| formula | symmetry | functional | remark | result |
|---|---|---|---|---|
| thallium barium calcium fluoride (Tl2BaCa2F8) | R-3m | ML-r2SCAN+rVV10 shifted to the HSE06 gap | - | static electronic birefringence 0.0135 |
| silver chromium titanium antimonide (Ag3CrTi3Sb8) | R-3m | ML-r²SCAN | - | spin polarization of the density of states at the Fermi level 6 % |
| GaAs2O6 | P63 | ML-HSE | - | n 1.75 |
| intermetallic Ca3La4NiRh8 | P4mm | ML-r²SCAN | - | elastic modulus 75 GPa |
| Rh3AgZn | C2/m | ML-r²SCAN | - | interband contribution to ε2 at 1.5 eV 43.2 |
| copper (111)/lanthanum oxyorthosilicate (−101) (X1 oxyorthosilicate type) interface | - | ML-r2SCAN+rVV10 | this method failed a lab check | work of adhesion (lesser of the work of separation and twice the metal surface energy) 0.92 J m-2 |
| Ta4InNi2PW6 | R3m | ML-r²SCAN | - | bulk/shear modulus ratio 2.19 |
| Ba2CoC2O7 | P-421m | ML-r2SCAN+U | - | C12 59 GPa |
| copper cadmium gallium sulfide (CuCd2GaS4) | Cm | ML-HSE | - | estimated Eg (direct) 1.15 eV |
| SnZnSe2 | Cm | ML-r²SCAN | - | vibrational free energy at 50 K 21.8 meV per atom |
| AcYTeO6 | P312 | ML-r²SCAN | - | estimated spin-orbit-corrected direct band-gap energy 3.72 eV |
| Sr2PtH2I2 | P-3m1 | ML-r2SCAN+rVV10 | - | estimated fundamental gap including spin–orbit effects 1.48 eV |
| intermetallic MgNi2Al3 | Cmcm | ML-r²SCAN | - | ρ·λ 14.3 ×10⁻¹⁶ Ω m² |
| ErRuNi2 | Pnma | ML-r²SCAN | - | interband contribution to ε2 at 1 eV 50.4 |
| Ca3Ga4SbO12 | C2 | ML-r²SCAN | - | formation energy with SOC -2.32 eV/atom |
| magnesium titanium zirconium nitride (Mg3TiZr2N6) | C2/m | ML-r²SCAN | - | bulk modulus of elasticity 197 GPa |
| Pr5Cr(BO3)6 | P-1 | ML-r²SCAN | 4f moments left out | max. atomic moment 2.40 μB |
| Mg8Sn9Sb3Au4 | Pmm2 | ML-r²SCAN | - | product of resistivity and electron mean free path along the most favourable axis 16.3 ×10⁻¹⁶ Ω m² |
| Cs3MgHgSbO6 | C2 | ML-r²SCAN | - | elastic modulus 47.3 GPa |
| intermetallic Fe5RhPd2 | Pbam | ML-GGA-PBEsol | - | max. atomic moment 2.79 μB |
| Dy2Mo2PbI8 | R-3c | ML-r2SCAN shifted to the HSE06 gap+SOC | - | static index of refraction (electronic only) 2.50 |
| BaSe3 (barium triselenide) | P21/c | ML-r2SCAN+SOC | - | r2SCAN Eg w/ SOC 1.11 eV |
| barium calcium telluride (BaCaTe2) | P63/mmc | ML-r2SCAN+rVV10 | - | mh* (ab plane) 0.94 m₀ |
| intermetallic Ca5YMg6 | Immm | ML-r²SCAN | - | reflectivity for light of wavelength 650 nm 58.4 % |